* PtRhNiTa [I-4m2, No. 119]: ML-r2SCAN meta-GGA lateral contraction ratio ν 0.31
* Au4Mg2ScY [R-3m, No. 166]: ML-r2SCAN meta-GGA lateral contraction ratio ν 0.35